* silver tin strontium sulfide (Ag2SnSrS4) in I-4, No. 82, silver-site vacancy (VAg), in the growth that favours it most: ML-r2SCAN with HSE06 band edges (remark: further charges may be stable) formation energy with the Fermi level at midgap 0.1 eV